Approximate values from a learned model for possibly hypothetical materials

We ran ML-r2SCAN on hexagonal molybdenum zinc cobalt carbide Mo₄ZnCoC₂ in No. 187 and found that its colour CIELAB (L*) is 79.8.
When Ba2NiCuZn6 in Fm-3m is calculated with ML-r2SCAN, the colour CIELAB (L*) is 79.3.
When tetragonal Rh₂Pt₃Sn₅CuIn₄Y₃ in No. 115 is calculated with ML-r2SCAN, the colour CIELAB (L*) is 76.4.
When orthorhombic In₆Sb₂P in No. 62 is calculated with ML-r2SCAN, the colour CIELAB (L*) is 86.1.
We ran ML-r2SCAN on tetragonal Ba-Au-Ga compound Ba₂Au₅Ga₃ in No. 115 and found that its colour CIELAB (L*) is 82.8.
We ran ML-r2SCAN on tetragonal Hg₁₀Ag₁₀CoV₇Y₄ in No. 123 and found that its colour CIELAB (L*) is 79.1.
We ran ML-r2SCAN on tetragonal V-Cr-Ir compound VCr₃Ir₁₂ in No. 123 and found that its colour CIELAB (L*) is 85.3.
When orthorhombic Sr-Pd-Sn compound Sr₃Pd₃Sn in No. 63 is calculated with ML-r2SCAN, the colour CIELAB (L*) is 76.0.
We ran ML-r2SCAN on orthorhombic Sr-La-Pd compound Sr₂LaPd₂ in No. 25 and found that its colour CIELAB (L*) is 74.1.
When Ca4Th3Cu3Ag6Pt2 in Cmmm is calculated with ML-r2SCAN, the colour CIELAB (L*) is 80.3.
When monoclinic Sr-Cu-Al compound Sr₃Cu₂Al₄ in No. 12 is calculated with ML-r2SCAN, the colour CIELAB (L*) is 79.8.
We ran ML-r2SCAN on cubic RhAsCuGe in No. 216 and found that its colour CIELAB (L*) is 79.4.
When tetragonal hafnium manganese iridium carbide HfMnIr₂C in No. 123 is calculated with ML-r2SCAN, the colour CIELAB (L*) is 74.4.
When hexagonal Ca-Cu-Ru compound CaCu₄Ru₆ in No. 187 is calculated with ML-r2SCAN, the colour CIELAB (L*) is 85.4.
When cubic La-Ru-Zn compound La₄RuZn₁₂ in No. 229 is calculated with ML-r2SCAN, the colour CIELAB (L*) is 82.1.
When tetragonal titanium ruthenium arsenide TiRu₂As₂ in No. 129 is calculated with ML-r2SCAN, the colour CIELAB (L*) is 79.2.
When tetragonal thorium ruthenium boride ThRu₃B₂ in No. 125 is calculated with ML-r2SCAN, the colour CIELAB (L*) is 74.7.
When Y3Mg3Ga4Ge4 in Cmcm is calculated with ML-r2SCAN, the colour CIELAB (L*) is 80.9.
When monoclinic Mg₂Y₁₂Ge₃B in No. 14 is calculated with ML-r2SCAN, the colour CIELAB (L*) is 74.4.
When monoclinic calcium silver gold nitride Ca₆Ag₂AuN in No. 14 is calculated with ML-r2SCAN, the colour CIELAB (L*) is 73.2.
When trigonal Pt₂Cu₂Ga₂MnMg in No. 164 is calculated with ML-r2SCAN, the colour CIELAB (L*) is 77.3.
We ran ML-r2SCAN on tetragonal tantalum nickel telluride Ta₂Ni₇Te in No. 107 and found that its colour CIELAB (L*) is 79.2.
We ran ML-r2SCAN on Ho18Mg3Bi2Sb4 in P-62m and found that its colour CIELAB (L*) is 73.2.
When orthorhombic Y-Ti-Pt compound Y₂TiPt₉ in No. 60 is calculated with ML-r2SCAN, the colour CIELAB (L*) is 81.9.